At the ML-r2SCAN level, Sc₃MgCd₄ (space group Im3̄m) shows a formation energy from the elements of -0.3 eV atom⁻¹.
According to ML-r2SCAN, Y3Pt4In4 (space group Immm) has a formation energy from the elements of -1.0 eV atom⁻¹.
At the ML-r2SCAN level, HoIrCu (space group Imma) shows a formation energy from the elements of -0.6 eV atom⁻¹.
According to ML-r2SCAN, Tl₂SnTe₃ (space group Pnma) has a formation energy from the elements of -0.3 eV atom⁻¹.